SrAu4Ga2 (space group P42/mnm, no. 136) was studied in ML-r²SCAN, where its ε2 at 0.5 eV excluding the intraband (Drude) term equals 74.